{"compound": "(001)-oriented CaZnN surface", "space_group": "P4/nmm", "method": "ML-RPBE", "H adsorption energy (RPBE) [eV]": -0.34}
{"compound": "(111)-oriented AuSn₃ surface", "space_group": "Pm-3m", "method": "ML-r2SCAN meta-GGA", "E_ads(H) from r2SCAN [eV]": 0.40}
{"compound": "(11-20)-oriented YBi₃Se₂S₄ surface", "space_group": "P3m1", "method": "ML-r2SCAN meta-GGA", "E_ads(S) from r2SCAN [eV]": -0.29}
{"compound": "AlIrAs", "space_group": "F-43m", "system": "(111) surface", "method": "ML-BEEF-vdW, on RPBE's structures", "HCOO adsorption energy (BEEF-vdW) [eV]": -1.94}
{"compound": "cobalt monoantimonide (CoSb)", "space_group": "Pnma", "system": "(011)-oriented surface", "method": "an ML model of the study of adsorption in HSE06 (starting from r2SCAN's structures)", "H adsorption energy (HSE06) [eV]": -0.35}
{"compound": "(100)-oriented VPdMn surface", "space_group": "Pbcm", "method": "ML-r2SCAN meta-GGA", "*CO adsorption energy ΔE from r2SCAN [eV]": -1.79}
{"compound": "(01-12)-oriented AgAcS₂ surface", "space_group": "P3₁21", "method": "an ML model of the study of adsorption in HSE06 (starting from r2SCAN's structures)", "OH adsorption energy (HSE06) [eV]": 0.36}
{"compound": "(30-1)-oriented Ni₂FeS₂ surface", "space_group": "C2", "method": "an ML model of the study of adsorption in HSE06+D4 (starting from r2SCAN+rVV10's structures)", "adsorption energy E_ads of CO calculated using HSE06 with the D4 dispersion correction [eV]": -1.35}